Learned estimates of DFT results for known or invented materials (not simulated directly):

Within ML-r²SCAN+rVV10 with HSE06 band edges, P63/mmc PdTe(10-10) on F-43m GaP(110) (remark: this method failed a lab check) is found to have a Schottky barrier to the conduction band of 1.38 eV.